Surrogate-model predictions

{"formula": "alpha-SnO", "sg": "P4/nmm", "case": "F on O's site next to Re on Sn's site", "xc": "surrogate HSE", "remark": "shallow levels aren't counted", "(+3/+2) thermodynamic transition level above the valence band edge [eV]": 0.09}
{"formula": "quartz (SiO₂)", "sg": "P3₂21, #154", "case": "complex formed by a bromine dopant on an oxygen site and a lutetium dopant on a silicon site", "xc": "ML-predicted HSE", "association energy (energy cost of separating the pair) for Br(O)[-1] + Lu(Si)[-1] → (Br(O)-Lu(Si))[-2] [eV]": -0.01}
{"formula": "zinc-blende GaAs", "sg": "F4̄3m, #216", "case": "complex formed by a silver dopant on a gallium site and a zinc dopant on a gallium site", "xc": "surrogate HSE", "association energy (energy cost of separating the pair) for Ag(Ga)[0] + Zn(Ga)[-1] → (Ag(Ga)-Zn(Ga))[-1] [eV]": 0.05}
{"formula": "B1 MgO", "case": "complex formed by a lithium dopant on a magnesium site and a tin dopant on a magnesium site", "xc": "ML-predicted HSE", "association energy (energy cost of separating the pair) for Li(Mg)[-1] + Sn(Mg)[0] → (Li(Mg)-Sn(Mg))[-1] [eV]": 0.18}
{"formula": "CaF2", "sg": "Fm-3m", "case": "Ti on Ca's site next to W on Ca's site", "xc": "estimated HSE", "association energy (energy cost of separating the pair) for Ti(Ca)[0] + W(Ca)[-1] → (Ti(Ca)-W(Ca))[-1] [eV]": 0.94}
{"formula": "h-BN", "sg": "P63/mmc", "case": "Cl on N's site next to a vacancy of B", "xc": "estimated HSE", "association energy (energy cost of separating the pair) for neutral pair from neutral constituents [eV]": 8.95}
{"formula": "baddeleyite-type HfO₂", "case": "complex formed by a barium dopant on a hafnium site and a cadmium dopant on a hafnium site", "xc": "surrogate HSE", "association energy (energy cost of separating the pair) for Ba(Hf)[+1] + Cd(Hf)[0] → (Ba(Hf)-Cd(Hf))[+1] [eV]": 1.18}
{"formula": "2H-AlN", "case": "complex formed by a gallium dopant on a nitrogen site and the lithium interstitial", "xc": "estimated HSE", "remark": "shallow levels aren't counted", "(0/-1) thermodynamic transition level above the valence band edge [eV]": 3.86}
{"formula": "monoclinic ZrO₂", "case": "complex formed by an iron dopant on a zirconium site and a scandium dopant on a zirconium site", "xc": "estimated HSE", "association energy (energy cost of separating the pair) for Fe(Zr)[+1] + Sc(Zr)[+1] → (Fe(Zr)-Sc(Zr))[+2] [eV]": 0.24}
{"formula": "4H-SiC", "sg": "P6₃mc, #186", "case": "complex formed by a bismuth dopant on a carbon site and a lithium dopant on a carbon site", "xc": "estimated HSE", "association energy (energy cost of separating the pair) for Fermi level in the middle of the gap [eV]": 1.91}
{"formula": "θ-Al2O3", "sg": "C2/m", "case": "C on O's site next to Fe on Al's site", "xc": "ML-HSE", "association energy (energy cost of separating the pair) for C(O)[0] + Fe(Al)[0] → (C(O)-Fe(Al))[0] [eV]": 0.83}
{"formula": "TiO2", "sg": "P42/mnm", "case": "Ca migration by the vacancy mechanism, rutile, on Ti's site, paired with a vacancy of Ti, charge -6", "xc": "ML-predicted r²SCAN", "migration barrier [eV]": 1.88}
{"formula": "wurtzite ZnO", "sg": "P63mc", "case": "Ca on Zn's site next to Na on Zn's site", "xc": "ML-HSE", "association energy (energy cost of separating the pair) for Ca(Zn)[0] + Na(Zn)[-1] + h⁺ → (Ca(Zn)-Na(Zn))[0] [eV]": 0.08}
{"formula": "zinc-blende GaSb", "sg": "F4̄3m, #216", "case": "migration of the Lu(Ga)–V(Ga) pair, q=+3", "xc": "surrogate r²SCAN", "migration barrier [eV]": 1.88}
{"formula": "diamond cubic Si", "sg": "Fd-3m", "case": "interstitial Cl next to interstitial Fe", "xc": "ML-estimated HSE", "association energy (energy cost of separating the pair) for Clᵢ[0] + Feᵢ[0] → (Clᵢ-Feᵢ)[0] [eV]": 0.7}
{"formula": "diamond (C)", "case": "complex formed by a substitutional gallium impurity and the copper interstitial", "xc": "ML-predicted HSE", "remark": "shallow levels aren't counted", "(0/-1) thermodynamic transition level above the valence band edge [eV]": 4.75}